We used a machine-learned model to estimate what the named method would give for every value below; these are not calculations or measurements. Some random noise has been added.

The short answer is that the surrogate hybrid DFT (HSE06) binding energy (positive if they attract) (between neutral defects) for the Au_Si–Cl_i complex in 3C-SiC (F-43m) is 1.7 eV.
In the case of a pair made of an Al interstitial and S replacing As (Al_i–S_As) in zinc-blende GaAs, the binding energy of the complex for neutral pair from neutral constituents (energy cost of separating the pair) from surrogate hybrid DFT (HSE06) is 0.2 eV.
In the surrogate hybrid DFT (HSE06) description of Ga on Zr's site next to interstitial Cu in HfZrO4 (Pc, an ordered alloy), the pairing energy for neutral pair from neutral constituents (isolated defects minus complex) is about 5.1 eV.
For C on the Se sublattice next to a single Al adatom in monolayer WSe$_{2}$, the defect-pair binding energy (all species neutral, positive for attraction) at the surrogate hybrid DFT (HSE06) level of theory is 2.6 eV.
The binding energy (neutral pair relative to its separate neutral parts, positive if bound) for the first-neighbour pair formed by a single Fe atom replacing W and substitutional C on the W site in monolayer WSe$_{2}$, according to surrogate hybrid DFT (HSE06), is 1.5 eV.
In surrogate hybrid DFT (HSE06), the binding energy for neutral pair from neutral constituents (positive = bound) associated with a substitutional Al impurity at the Ca site next to a substitutional Mg impurity at the Ca site in fluorite calcium fluoride is about 1.6 eV.
For the binding energy (positive if they attract) (between neutral defects) for a defect pair of C on the Ge site and an interstitial N atom in tetragonal GeO2, the surrogate hybrid DFT (HSE06) value is 2.28 eV.
Turning to the Ge-Cd pair (GeMg–CdMg) in cubic MgO (Fm-3m), the surrogate hybrid DFT (HSE06) association energy (energy released on pairing) for neutral defects amounts to about 1.11 eV.
Within the surrogate hybrid DFT (HSE06) approximation, the binding energy Eb (energy cost of separating the pair) for neutral defects for the vacancy-tungsten pair (VN–WSi) in sinoite (N2OSi2) takes the value about 3.8 eV.
